Estimates, from a fitted model

Columns: ML-estimated highest phonon frequency [cm⁻¹]; ML-estimated rigidity modulus [GPa]; ML-estimated thermal conductivity κ [W/(m K)]
Li$_{2}$MnSiS$_{4}$: 530 20.1 3.02
CdS$_{0.98}$Se$_{0.02}$: 290 17.7 9.3
RbGaCSN$_{2}$: 1900 12.0 1.67
Ti$_{0.88}$V$_{0.12}$S: 380 78 3.32
MnRhS$_{3}$: 370 42.3 3.39
Cs2RhC2: 1900 12.6 2.01
K2MnBr6 (Fm-3m): 240 7.1 0.66
In$_{0.1}$Ga$_{0.9}$As: 270 43.2 11.9